# Output of a DFT surrogate for materials that may not exist (not simulated directly)

Ca6Te5Se(10-1) surface (space group C2/m, #12), from the bulk band edges | ML-r2SCAN+rVV10 | ionization potential (IP) 4.79 eV
Li3Nb3Cd2Se5S3 (space group P63mc, #186) | ML-r2SCAN+rVV10 | predicted band gap Eg 0.38 eV
Ba2NiO3(010) surface (space group C2/c, #15), from the bulk band edges | ML-r2SCAN | ionization potential (IP) 2.56 eV
arsenic trisulfide (space group P-3m1, #164) | ML-r2SCAN and r2SCAN+rVV10 | ε(0) 183